Values estimated by a neural network for possibly hypothetical materials (not simulated directly):

tetragonal Ra2 Se2 Te1 (space group I4/mmm)
functional: ML-r2SCAN and r2SCAN+rVV10
electronic dielectric constant: 6.12

triclinic Mg1 O4 Sn1 Zn1 (space group P-1)
functional: ML-r²SCAN
r2SCAN high-frequency relative permittivity: 3.63

trigonal Li2 Mg1 Mn2 O6 (space group P-3)
functional: ML-HSE06
electronic dielectric constant: 4.53

monoclinic Ba2 Co1 Mo1 O6 (space group C2/m)
functional: ML-HSE06
electronic dielectric constant: 4.86

AgInSeO (space group Cc)
functional: ML-r2SCAN and r2SCAN+rVV10
electronic dielectric constant: 7.56

rhombohedral Er1 Nb1 O7 Sm2 (space group R3)
functional: ML-r²SCAN
r2SCAN high-frequency relative permittivity: 4.48

orthorhombic Cs2 Mg1 Sn1 (space group Cmcm)
functional: ML-r²SCAN
r2SCAN high-frequency relative permittivity: 9.4

tetragonal Cu1 O6 Pd1 V1 (space group P-421m)
functional: ML-HSE06
electronic dielectric constant: 12.6

rhombohedral Mg1 S3 Zr1 (space group R-3)
functional: ML-r²SCAN
electronic dielectric constant: 7.14

monoclinic K2 Li2 Se4 Zr1 (space group C2/m)
functional: ML-HSE06
electronic dielectric constant: 5.43

tetragonal Ba2 Co1 O7 Ti2 (space group P-421m)
functional: ML-HSE06
electronic dielectric constant: 3.54

triclinic Cu5 O6 Ta1 (space group P-1)
functional: ML-HSE06
electronic dielectric constant: 5.31

orthorhombic La2 S5 Sn1 (space group C2221)
functional: ML-r²SCAN
electronic dielectric constant: 8.00

SrYBTiO6 (space group P42/mmc)
functional: ML-PBE0
electronic dielectric constant: 4.21

orthorhombic Hf1 Mg2 O14 Pt4 Zr1 (space group Pbcn)
functional: ML-r²SCAN
electronic dielectric constant: 6.20

monoclinic Li1 Mn1 O5 Pa1 (space group C2/c)
functional: ML-r2SCAN+U and HSE06
electronic dielectric constant: 4.81

Al31BN32 (space group P-43m)
functional: ML-HSE06
electronic dielectric constant: 4.13

monoclinic Au1 O8 Tm1 W2 (space group P2/c)
functional: ML-r²SCAN
r2SCAN high-frequency relative permittivity: 5.03

monoclinic Be14 In1 Mg7 O27 Y3 (space group P21)
functional: ML-r²SCAN
r2SCAN high-frequency relative permittivity: 3.22

Zn3Al2Se6 (space group C2)
functional: ML-r²SCAN
r2SCAN high-frequency relative permittivity: 5.90

CsRbBe3Sn2F12 (space group P-1)
functional: ML-r²SCAN
r2SCAN high-frequency relative permittivity: 2.33

monoclinic Ag1 Co1 F6 Mn1 (space group C2/c)
functional: ML-r2SCAN+U and HSE06
electronic dielectric constant: 2.49

triclinic As16 O33 (space group P1)
functional: ML-r²SCAN
r2SCAN high-frequency relative permittivity: 3.61

rhombohedral Gd1 K3 O8 P2 (space group R-3)
functional: ML-r2SCAN and r2SCAN+rVV10
electronic dielectric constant: 2.67